Surrogate-model predictions

| crystal | space group | system | method | result |
|---|---|---|---|---|
| SiC | - | substitutional H on the Si sublattice diffusing with a Si vacancy with charge -1, 4H | ML-r2SCAN | migration enthalpy 4.8 eV |
| orthorhombic Si2N2O | - | +5 state of diffusing P interstitials | ML-r2SCAN | diffusion barrier 2.18 eV |
| TiSi2 | Fddd | Pt_Si with a neighbouring V_Si, C54 | ML-predicted r2SCAN | migration barrier 1.48 eV |
| zinc-blende GaAs | - | Cr(i) [+3] | estimated r2SCAN | long-range migration barrier 1.31 eV |
| LaAlO3 | - | interstitially diffusing W in charge state +3, rhombohedral | ML-estimated r2SCAN | diffusion barrier 2.13 eV |
| zinc-blende CdTe | - | Cu substituting Cd and migrating via a Cd vacancy [-3] | estimated HSE06 | migration energy 1.27 eV |
| wurtzite ZnO | - | Pt_i with charge +2 | ML-r2SCAN | migration barrier 1.31 eV |
| β-Ga2O3 | - | diffusing P interstitials carrying total charge +1 | ML-estimated r2SCAN | migration energy 0.97 eV |
| hexagonal La2O3 | - | Co_int(+2) | ML-predicted r2SCAN | long-range migration barrier 0.94 eV |
| rhombohedral YOF | - | interstitial Fe carrying total charge +2 | ML-r2SCAN | migration barrier 2.08 eV |
| GeO2 | P3121 | Nb in interstitial configuration carrying total charge +2, α-quartz | ML-r2SCAN | migration barrier 0.93 eV |
| TiN | Fm-3m | N-site Ga with an adjacent N vacancy, rock-salt | estimated r2SCAN | rate-limiting migration barrier 3.6 eV |
| InP | F-43m | Au interstitial, q = +1, zinc-blende | estimated r2SCAN | migration energy 0.65 eV |
| germanium | - | 0 state of mobile interstitial Si | ML-r2SCAN | migration energy 0.61 eV |
| MoS2 | P63/mmc | interstitial Cl diffusion, bulk 2H, charge +1 | ML-estimated HSE06 | activation energy for migration 0.77 eV |
| BAs | F-43m | interstitial titanium diffusion, zinc-blende, charge +3 | ML-r2SCAN | migration energy 2.18 eV |
| Al2O3 | R-3c | mobile interstitial Ge with charge +2, corundum | surrogate r2SCAN | migration enthalpy 2.39 eV |
| silicon | - | Be_Si with a neighbouring V_Si in the +2 charge state | ML-r2SCAN | migration barrier 1.51 eV |
| SnO | P4/nmm | mobile interstitial As with charge -1, tetragonal | ML-predicted r2SCAN | hopping barrier for long-range diffusion 0.82 eV |
| SiGe | F-43m | mobile interstitial Cr carrying total charge 0, ordered zinc-blende | ML-estimated HSE06 | migration enthalpy 0.82 eV |
| CaF2 | Fm-3m | Cl_F-V_F pair carrying total charge +3, fluorite-type | ML-estimated HSE06 | migration barrier 1.84 eV |
| rhombohedral LiTaO3 | - | mobile interstitial Ru in charge state +2 | surrogate r2SCAN | migration barrier 2.36 eV |
| ZnS | F-43m | Mo migration by the vacancy mechanism, zinc-blende, on Zn's site, paired with a vacancy of Zn, charge 0 | ML-estimated r2SCAN | migration barrier 1.78 eV |
| ZrSiO4 | I41/amd | +1 state of diffusing N interstitials, zircon-type | ML-predicted HSE06 | migration barrier 2.16 eV |